Estimated by a model fitted to DFT

{"compound": "Be(0001) on PdCoO2(01−11) (delafossite structure)", "method": "ML-estimated r²SCAN+rVV10", "remark": "this method has passed no lab check, and failed one on pairs that react", "work of separation [J/m²]": 3.5}
{"compound": "CoPt(001) on Y5Ge3(10-10)", "method": "ML-estimated r²SCAN+rVV10", "work of separation [J/m²]": 3.9}